Predictions of a model fitted to DFT for materials that may not exist.

Task: estimate the ML-RPBE result for a (11-1)-oriented Sr6In2N surface (P-1, #2).
Answer: E_ad of N using RPBE -0.39 eV

Task: estimate the ML-RPBE result for a (211)-oriented Fe3Hf3Au4 surface (Im-3m, #229).
Answer: E_ads of CO (RPBE) -1.77 eV

Task: estimate the ML-RPBE result for the (110) surface of Pt4Ni4RuRh3In4 (P-43m).
Answer: E_ad of N using RPBE -0.33 eV

Q: What does ML-r²SCAN give for a (130)-oriented Zr3CdPu surface (Cmcm, #63)?
A: The E_ads of OH (r2SCAN) is -2.42 eV.